Machine-learning estimates, not calculations

Formula	Symmetry	System	Theory	Remark	Result
beta-Ga2O3	C2/m	In on Ga's site next to P on O's site	ML-predicted HSE	shallow levels aren't counted	transition level above valence band (+5/+3) 1.29 eV
corundum (Al$_2$O$_3$)	-	Co-Zn pair ($\mathrm{Co_{i}}$–$\mathrm{Zn_{Al}}$)	ML-HSE	-	binding energy (positive if they attract) (between neutral defects) 6.45 eV
SiGe	F-43m	Mn migration by the interstitial mechanism, ordered zinc-blende, charge +2	surrogate r²SCAN	-	migration barrier 0.69 eV
beta-Si$_3$N$_4$	-	Cr-Ag pair ($\mathrm{Cr_{i}}$–$\mathrm{Ag_{Si}}$)	ML-HSE	shallow levels aren't counted	transition level above valence band (-2/-3) 5.37 eV
alpha-SnO	P4/nmm	Be on Sn's site next to interstitial Co	ML-estimated HSE	-	binding energy (positive if they attract) (Be_Sn(-1) + Co_i(+1) → Be_Sn–Co_i(0)) 1.5 eV
rutile SnO$_2$	#136	Na-C pair ($\mathrm{Na_{i}}$–$\mathrm{C_{O}}$)	surrogate HSE	shallow levels aren't counted	transition level above valence band (+7/+5) 0.88 eV
tetragonal SrTiO$_3$	#140	Sn-Se pair ($\mathrm{Sn_{Ti}}$–$\mathrm{Se_{O}}$)	ML-HSE	-	binding energy (positive if they attract) (Se_O(+4) + Sn_Ti(0) → Se_O–Sn_Ti(+4)) -0.05 eV
ZrO2	P21/c	Re migration by the vacancy mechanism, monoclinic, on Zr's site, paired with a vacancy of Zr, charge -1	ML-predicted r²SCAN	-	migration barrier 3.55 eV
Ge-I	-	Sb-Pt pair ($\mathrm{Sb_{Ge}}$–$\mathrm{Pt_{Ge}}$)	ML-estimated HSE	shallow levels aren't counted	transition level above valence band (+1/0) 0.22 eV
InGaZnO4	P2/m	Al on Ga's site next to P on In's site, an ordered alloy	estimated HSE	-	binding energy (positive if they attract) (between neutral defects) 0.09 eV
wurtzite AlN	#186	Mn-Li pair ($\mathrm{Mn_{Al}}$–$\mathrm{Li_{Al}}$)	ML-estimated HSE	-	binding energy (positive if they attract) (Fermi level at the valence band's top) -0.01 eV
ZnTe	F-43m	Ga migration by the interstitial mechanism, zinc-blende, charge +1	ML-predicted HSE	-	migration barrier 0.83 eV